Properties predicted by machine learning for possibly hypothetical materials:

Yb2Mg4Zn2In17 (P2/c), (10-1) surface
functional: ML-r2SCAN
specific surface energy: 0.6 J/m2

Zr2Ga3(012) surface (Fdd2)
functional: ML-PBEsol
specific surface energy: 1.9 J/m2

CsKRuF6(010) surface (Cm)
functional: ML-r²SCAN+D4
specific surface energy: 0.2 J/m2

FeNi3Al4(211) surface (Im-3m)
functional: ML-r2SCAN
specific surface energy: 2.2 J/m2

Ca2Au5Ga2 (P4/mmm), (101) surface
functional: ML-r2SCAN
specific surface energy: 0.8 J/m2

Sr3AlSb3(310) surface (Cmce)
functional: ML-r²SCAN+rVV10
specific surface energy: 0.6 J/m2

Sc3InN(10-10) surface (P-31m)
functional: ML-r2SCAN
specific surface energy: 1.6 J/m2

MgZn3Se4 (I-42m), (100) surface
functional: ML-r2SCAN
specific surface energy: 0.5 J/m2

Sr3S2Se(10-2) surface (C2)
functional: ML-r²SCAN+rVV10
specific surface energy: 0.6 J/m2

K5S(010) surface (Pmmn)
functional: ML-r2SCAN
specific surface energy: 0.1 J/m2

Rb3Ti8O8N4(012) surface (P21/m)
functional: ML-r2SCAN
specific surface energy: 0.7 J/m2

BeZnSiGeAs4(101) surface (Aem2)
functional: ML-r2SCAN
specific surface energy: 0.9 J/m2

KNaHgTe2(112) surface (I-4m2)
functional: ML-r²SCAN+rVV10
specific surface energy: 0.3 J/m2

Y6SiS5 (C2/m), (001) surface
functional: ML-r²SCAN+D4
specific surface energy: 1.2 J/m2

ScZr2Cu2(001) surface (P4/mbm)
functional: ML-r2SCAN
specific surface energy: 1.7 J/m2

Y11Nb3O24 (P1), (001) surface
functional: ML-r2SCAN
specific surface energy: 1.2 J/m2

ZrNiB2 (Cmcm), (131) surface
functional: ML-r2SCAN
specific surface energy: 2.6 J/m2

MgWMo2Se6(013) surface (Imm2)
functional: ML-r²SCAN+rVV10
specific surface energy: 0.9 J/m2

YHfTi2In7O18 (C2/m), (010) surface
functional: ML-r2SCAN
specific surface energy: 1.2 J/m2

RbTaO3 (R-3c), (01-12) surface
functional: ML-r2SCAN
specific surface energy: 0.6 J/m2

Cu2In3(11-20) surface (P-3m1)
functional: ML-r2SCAN
specific surface energy: 0.6 J/m2

RhVS3(102) surface (P2/m)
functional: ML-r2SCAN
specific surface energy: 0.5 J/m2

FeCoAl2 (R3), (10-11) surface
functional: ML-r2SCAN
specific surface energy: 2.1 J/m2

Pa2AlC(11-20) surface (P63/mmc)
functional: ML-r2SCAN
specific surface energy: 1.3 J/m2

K2MgMnF6(201) surface (Pna21)
functional: ML-r²SCAN+U
specific surface energy: 0.6 J/m2

Mg13Si2I24 (R3m), (10-17) surface
functional: ML-r²SCAN+U+rVV10
specific surface energy: 0.2 J/m2

CrMn2Pd(101) surface (P4/mmm)
functional: ML-r2SCAN
specific surface energy: 1.8 J/m2

ordered GaSb0.25P0.75(124) surface (Amm2)
functional: ML-r²SCAN+rVV10
specific surface energy: 0.9 J/m2

Er3Ni3Cu (Cmcm), (110) surface
functional: ML-r2SCAN
specific surface energy: 1.5 J/m2

LaPd4CuZn2(01-12) surface (R-3m)
functional: ML-PBEsol
specific surface energy: 1.3 J/m2

Hf26N35(11-1) surface (C2/m)
functional: ML-r2SCAN
specific surface energy: 1.5 J/m2

Co8Al (I4/mmm), (100) surface
functional: ML-r²SCAN+rVV10
specific surface energy: 2.8 J/m2